According to ML-DFT-r2SCAN, a (112)-oriented LaAu₅Zn surface (space group I4̄m2, no. 119) has a surface energy of 0.91 J/m².
At the ML-DFT-r2SCAN level, a (21̄1̄3)-oriented Mg₃WO₆ surface (space group R3, no. 146) shows a surface energy of 1.33 J/m².
According to ML-DFT-r2SCAN, a (001)-oriented TlTi₅V₂S₈ surface (space group P4̄2m, no. 111) has a surface energy of 0.20 J/m².
According to ML-r2SCAN+rVV10, a (101̄)-oriented Li₂CeS₃ surface (space group C2/m, no. 12) has a surface energy of 0.51 J/m².
According to ML-DFT-r2SCAN, a (101̄4)-oriented Pt₄Au surface (space group R3̄m, no. 166) has a surface energy of 1.56 J/m².
According to ML-DFT-r2SCAN, a (111̄)-oriented Na₄HgSi₂Se₆ surface (space group C2, no. 5) has a surface energy of 0.25 J/m².
According to ML-DFT-r2SCAN, the (01-12) surface of K3Zn7InBa6Sb10 (space group R3c) has a surface energy of 0.44 J/m².
According to ML-DFT-PBEsol, a (100)-oriented Cu₃OsSi₄ surface (space group Im3̄m, no. 229) has a surface energy of 0.97 J/m².